To the reader: each result here is what a machine-learned model estimates the named functional would give, not a calculation or measurement. Some random noise has been added.

Next is As at a site normally held by Se as a nearest neighbour of O on the Se sublattice in monolayer MoSe2 (remark: all defects neutral), where ML-estimated HSE06 puts the pair binding energy at 0.2 eV.
If ML-estimated HSE06 is used for P substituting for O and interstitial Mn on neighbouring sites in HfZrO4 (Pc) (remark: all defects neutral), the resulting defect-defect binding energy is about 3.4 eV.
The value we adopt for the ML-estimated r2SCAN segregation energy of the Mo (bcc)/Si(111) interface with S on the Si sublattice (remark: an idealized interface) is about -2.25 eV.
In this work, the neutral binding energy (referenced to the two isolated neutral defects, positive if pairing is favoured) for P substituting for Si immediately neighbouring Pt on the Si sublattice in SiGe, ordered as zinc blende (the real alloy is random) at the ML-estimated HSE06 level is 1.19 eV.
Here the dopant segregation energy (positive if the dopant prefers the semiconductor interior to every interface site) for Te on the Si sublattice sitting between the HfB2 film and the Si(001) surface (remark: an idealized interface) is given by ML-estimated r2SCAN as -2.11 eV.
Question: For the Cr(110)/LaOBr(001) (matlockite structure) boundary decorated with an amount of H equivalent to 0.38 ML (remark: not checked against measurements), what is the relaxed work of separation in ML-estimated r2SCAN? Answer: 0.2 J/m2.
For the segregation energy (minimum dopant energy over interface sites minus its energy within the semiconductor) of the Cr_i defect at an interface site in the amorphous Tm0.7Al0.3O0.91N0.39/SiGe3(001) stack (remark: an idealized interface; a learned potential made the glass), ML-estimated r2SCAN yields about -5.0 eV.
We consider a vacant site bordered by two S and two Al in substitutional positions in Si (Fd-3m) (remark: all defects neutral), for which the ML-estimated HSE06 total cluster binding energy is about 7.1 eV.
With the ML-estimated HSE06 functional, the pair stabilization energy (energy saved by combining two neutral defects into a neutral complex) for C substituting for Zn paired with Si substituting for S at nearest-neighbour distance in ZnS (F-43m) works out to about 5.1 eV.
Applied to interstitial Cr at the plane of contact between ZrCu5 and Si(111) (remark: an idealized interface), ML-estimated r2SCAN gives the segregation energy (negative when the best interface site is more stable than a site inside the semiconductor) as -1.4 eV.
Q: What is the ML-estimated HSE06 pair binding energy (neutral charge states, negative if unbound) for one Cr atom in place of a host Te atom immediately neighbouring Sc on the Te sublattice in monolayer MoTe2? A: about 1.19 eV.
At the ML-estimated r2SCAN level, the dopant segregation energy (positive if the dopant prefers the semiconductor interior to every interface site) for the TiIr/Si(001) interface with Sn at a site normally held by Si (remark: an idealized interface) is 0.1 eV.
The ML-estimated HSE06 prediction for the pairing energy (isolated neutral defects minus neutral pair, positive if bound) of the nearest-neighbour pair of W at an interstitial site and an interstitial Ag atom in Ge is 0.5 eV.
Note that the ML-estimated r2SCAN+rVV10 work of separation (relaxed separated slabs minus the joined interface, per unit area, with the impurity on its preferred side) for the Ni(001)/ZrO2(100) (polar orthorhombic hafnia structure) interface with 11.7 N atoms per square nanometre (remark: this method failed a lab check: a work of adhesion's change between two substrates) is 0.6 J/m2.
For reference, the ML-estimated r2SCAN interfacial work of separation for a film of La(001) on A-type sesquioxide-type La2O3(0001) with 3.7e14 N atoms per square centimetre at the interface (remark: not checked against measurements) is about 1.22 J/m2.
ML-estimated HSE06 interstitial trapping energy (energy before capture minus energy after, neutral charge states throughout) for interstitial Al trapped by the vacancy-centred P3V cluster in silicon: 5.17 eV.
Going by ML-estimated HSE06, the pair stabilization energy (energy saved by combining two neutral defects into a neutral complex) for the first-neighbour pair formed by one H atom in place of a host Se atom and one Ta atom in an interstitial position in zinc-blende ZnSe should be 2.7 eV.
For Au(001) on β-gallia-type Ga2O3(010) with an amount of C equivalent to 0.94 ML trapped beneath the film (remark: not checked against measurements), the separation energy per unit area (after relaxation, impurity kept on the side that minimizes the energy) at the ML-estimated r2SCAN level of theory is about 0.1 J/m².
